Task: estimate the ML-r²SCAN result for Rb2V7C4N7O12 [P42mc].
Answer: Tr(κ_L)/3 of the isotopically pure material at room temperature (BTE, r2SCAN functional) 2.02 W m⁻¹ K⁻¹

Task: estimate the ML-r²SCAN result for MnScGe [No. 62].
Answer: Drude plasma energy ħΩ_p 1.74 eV

Task: estimate the ML-r²SCAN result for Ca2PtNiO6 [R3].
Answer: bulk modulus K 139 GPa

Q: What does ML-r²SCAN+rVV10 give for amorphous As₅Te₇₆Se₁₉ (remark: a learned potential made the glass)?
A: The elastic modulus (E) is 18.1 GPa.

Task: estimate the ML-r²SCAN+rVV10 with HSE06 band edges result for interstitial Cl in KCdCl3 [P21/m] (remark: further charges may be stable).
Answer: (+/0) thermodynamic transition level above the valence band edge 1.80 eV

Q: What does ML-BEEF-vdW, on RPBE's structures give for Ir₂B(013) surface [No. 62]?
A: The adsorption energy ΔE_ads of CO calculated with the BEEF-vdW functional is -1.94 eV.

Task: estimate the ML-r²SCAN+rVV10 result for CuAu(101) on MgAl2O4(001) (spinel structure) (remark: this method failed a lab check).
Answer: work of separation 0.72 J m-2

Q: What does ML-r²SCAN give for Cr₂Sr₆Li₂ON₈ [No. 1]?
A: The ΔE_f is -1.18 eV/atom.